ZnxCd1−xSe (x = 0.0625)/CdxMg1−xSe (x = 0.3125) heterostructure on GaSb(110); ML-HSE06 + spin-orbit coupling (remark: this method failed a lab check); conduction band offset of Cd0.3125Mg0.6875Se with respect to Zn0.0625Cd0.9375Se: 0.69 eV
AlN/In0.1875Al0.4375Ga0.375N heterostructure on GaN(0001); ML-HSE06 + spin-orbit coupling (remark: this method failed a lab check); conduction band offset of In0.1875Al0.4375Ga0.375N with respect to AlN: -1.42 eV
Al0.0625Ga0.9375As0.4375P0.5625/Hg0.3125Zn0.6875S0.125Se0.875 heterostructure on GaAs(001); ML-HSE06 + spin-orbit coupling (remark: this method failed a lab check); conduction band offset of Hg0.3125Zn0.6875S0.125Se0.875 with respect to Al0.0625Ga0.9375As0.4375P0.5625: -0.81 eV
CdTe/HgxZn1−xTe (x = 0.625) heterostructure on CdSe0.1875Te0.8125(001); ML-HSE06 + spin-orbit coupling (remark: this method failed a lab check); conduction band offset of Hg0.625Zn0.375Te with respect to CdTe: -0.61 eV
In0.125Al0.1875Ga0.6875As/ZnSe on GaAs(110); ML-HSE06 + spin-orbit coupling (remark: this method failed a lab check); conduction band offset of ZnSe with respect to In0.125Al0.1875Ga0.6875As: -0.03 eV
Zn0.6875Cd0.3125Se/AlAs on GaAs(110); ML-HSE06 + spin-orbit coupling (remark: this method failed a lab check); conduction band offset of AlAs with respect to Zn0.6875Cd0.3125Se: 0.42 eV
InxGa1−xSb (x = 0.3125)/InAs heterostructure on CdS0.5Te0.5(001); ML-HSE06 + spin-orbit coupling (remark: this method failed a lab check); conduction band offset of InAs with respect to In0.3125Ga0.6875Sb: -0.77 eV
HgxMg1−xSe (x = 0.6875)/InAs1−xPx (x = 0.375) heterostructure on CdS0.125Se0.875(110); ML-HSE06 + spin-orbit coupling (remark: this method failed a lab check); conduction band offset of InAs0.625P0.375 with respect to Hg0.6875Mg0.3125Se: 0.20 eV
InxGa1−xSb (x = 0.125)/In0.625Ga0.375As0.125P0.875 heterostructure on InP(110); ML-HSE06 + spin-orbit coupling (remark: this method failed a lab check); conduction band offset of In0.625Ga0.375As0.125P0.875 with respect to In0.125Ga0.875Sb: -0.35 eV
GaAs1−xPx (x = 0.8125)/AlxGa1−xAs (x = 0.75) heterostructure on Al0.9375Ga0.0625As(001); ML-HSE06 + spin-orbit coupling (remark: this method failed a lab check); conduction band offset of Al0.75Ga0.25As with respect to GaAs0.1875P0.8125: 0.15 eV
Zn0.875Mg0.125S0.4375Se0.5625/ZnS0.5625Te0.4375 on GaAs(001); ML-HSE06 + spin-orbit coupling (remark: this method failed a lab check); conduction band offset of ZnS0.5625Te0.4375 with respect to Zn0.875Mg0.125S0.4375Se0.5625: 0.24 eV
Hg0.0625Mg0.9375S/Ge on GaAs(001); ML-HSE06 + spin-orbit coupling (remark: this method failed a lab check); conduction band offset of Ge with respect to Hg0.0625Mg0.9375S: -0.19 eV
In0.375Al0.375Ga0.25As/ZnS1−xTex (x = 0.75) heterostructure on InP(001); ML-HSE06 + spin-orbit coupling (remark: this method failed a lab check); conduction band offset of ZnS0.25Te0.75 with respect to In0.375Al0.375Ga0.25As: 0.58 eV
GaAs/InAs heterostructure on InP(001); ML-HSE06 + spin-orbit coupling (remark: this method failed a lab check); conduction band offset of InAs with respect to GaAs: -0.39 eV
In0.6875Al0.3125As0.75P0.25/CdS0.625Se0.1875Te0.1875 heterostructure on InP(001); ML-HSE06 + spin-orbit coupling (remark: this method failed a lab check); conduction band offset of CdS0.625Se0.1875Te0.1875 with respect to In0.6875Al0.3125As0.75P0.25: -0.33 eV
InxAl1−xSb (x = 0.375)/InxGa1−xSb (x = 0.875) heterostructure on In0.8125Ga0.1875Sb(001); ML-HSE06 + spin-orbit coupling (remark: this method failed a lab check); conduction band offset of In0.875Ga0.125Sb with respect to In0.375Al0.625Sb: -0.70 eV
InxGa1−xP (x = 0.5)/In0.125Al0.1875Ga0.6875As heterostructure on In0.25Al0.75As(001); ML-HSE06 + spin-orbit coupling (remark: this method failed a lab check); conduction band offset of In0.125Al0.1875Ga0.6875As with respect to In0.5Ga0.5P: -0.17 eV
GaN/InxAl1−xN (x = 0.0625) heterostructure on Al0.25Ga0.75N(0001); ML-HSE06 + spin-orbit coupling (remark: this method failed a lab check); conduction band offset of In0.0625Al0.9375N with respect to GaN: 0.99 eV
Zn0.625Mg0.375Se0.3125Te0.6875/Al0.75Ga0.25As0.1875Sb0.8125 heterostructure on GaSb(001); ML-HSE06 + spin-orbit coupling (remark: this method failed a lab check); conduction band offset of Al0.75Ga0.25As0.1875Sb0.8125 with respect to Zn0.625Mg0.375Se0.3125Te0.6875: 0.15 eV
GaAs1−xPx (x = 0.0625)/ZnS1−xTex (x = 0.5) heterostructure on GaAs(001); ML-HSE06 + spin-orbit coupling (remark: this method failed a lab check); conduction band offset of ZnS0.5Te0.5 with respect to GaAs0.9375P0.0625: 0.44 eV
In0.75Al0.25As/Al0.625Ga0.375As0.8125Sb0.1875 on InP(001); ML-HSE06 + spin-orbit coupling (remark: this method failed a lab check); conduction band offset of Al0.625Ga0.375As0.8125Sb0.1875 with respect to In0.75Al0.25As: 0.65 eV
AlAs1−xSbx (x = 0.125)/InxGa1−xP (x = 0.875) heterostructure on InP(001); ML-HSE06 + spin-orbit coupling (remark: this method failed a lab check); conduction band offset of In0.875Ga0.125P with respect to AlAs0.875Sb0.125: -0.34 eV
In0.0625Al0.125Ga0.8125As0.875Sb0.125/AlAs1−xPx (x = 0.1875) heterostructure on InP(001); ML-HSE06 + spin-orbit coupling (remark: this method failed a lab check); conduction band offset of AlAs0.8125P0.1875 with respect to In0.0625Al0.125Ga0.8125As0.875Sb0.125: 0.21 eV
InAs/InxGa1−xAs (x = 0.8125) heterostructure on GaSb(001); ML-HSE06 + spin-orbit coupling (remark: this method failed a lab check); conduction band offset of In0.8125Ga0.1875As with respect to InAs: 0.01 eV